Estimates for ideal, clean interfaces

{"formula": "Ni3B(011) (Pnma) on top of NiSb(10-10) (P6_3/mmc)", "xc": "estimated r²SCAN+rVV10", "work of separation [J/m²]": 2.64}
{"formula": "Ba3P2O8(0001) (R-3m) on top of CdAs2(110) (I4_122)", "xc": "estimated r²SCAN+rVV10", "work of separation [J/m²]": 0.71}
{"formula": "LaTe(100) (Fm-3m) on top of AlGaAs2(001) (P-4m2) [zincblende (100)]", "xc": "estimated r²SCAN+rVV10", "remark": "this method failed a lab check: work of separation", "work of separation [J/m²]": 1.2}
{"formula": "SmRh(111) (Pm-3m) on top of LiI(110) (Fm-3m)", "xc": "estimated r²SCAN+rVV10", "remark": "this method failed a lab check: work of separation", "work of separation [J/m²]": 0.78}
{"formula": "Ta5N6(0001) (P6_3/mcm) on top of InS(010) (Pnnm)", "xc": "estimated r²SCAN+rVV10", "remark": "this method failed a lab check: work of separation", "work of separation [J/m²]": 2.44}
{"formula": "P4/mmm FePt(001) on P6/mmm YB2(11-20)", "xc": "estimated r²SCAN+rVV10", "work of separation [J/m²]": 3.58}
{"formula": "Pbcm CaNb2O4(100) on P42/mnm MgF2(100)", "xc": "estimated r²SCAN+rVV10", "work of separation [J/m²]": 0.64}
{"formula": "MgSiN2(010) (Pna2_1) on top of SrCaGe(001) (Pnma)", "xc": "estimated r²SCAN+rVV10", "work of separation [J/m²]": 1}
{"formula": "film of Sn(100) on litharge-structured PbO(001)", "xc": "estimated r²SCAN+rVV10", "remark": "this method failed a lab check: a work of adhesion's change between two substrates", "work of separation [J/m²]": 0.39}
{"formula": "C(0001) (P6_3/mmc) on top of CoSn2(101) (I4/mcm)", "xc": "estimated r²SCAN+rVV10", "work of separation [J/m²]": 0.25}
{"formula": "Pd5B2(201) (C2/c) on top of MoO2(100) (P4_2/mnm)", "xc": "estimated r²SCAN+rVV10", "work of separation [J/m²]": 1.39}
{"formula": "film of Pt(001) on B-ended CuAl2-structured Ta2B(001)", "xc": "estimated r²SCAN+rVV10", "remark": "this method has passed no lab check, and failed one on pairs that react", "work of separation [J/m²]": 5.28}
{"formula": "Fm-3m Au(110) on Pm-3m LuMg(110)", "xc": "estimated r²SCAN+rVV10", "work of separation [J/m²]": 3.64}
{"formula": "SrPd5(10-10) (P6/mmm) on top of ScVO4(110) (I4_1/amd)", "xc": "estimated r²SCAN+rVV10", "remark": "this method failed a lab check: work of separation", "work of separation [J/m²]": 1.09}
{"formula": "P63/mmc Ti2AlN(0001) on P6/mmm NbB2(0001)", "xc": "estimated r²SCAN+rVV10", "work of separation [J/m²]": 7.32}
{"formula": "film of Fe(110) on C40-structured NbSi2(0001)", "xc": "estimated r²SCAN+rVV10", "remark": "this method has passed no lab check, and failed one on pairs that react", "work of separation [J/m²]": 4.5}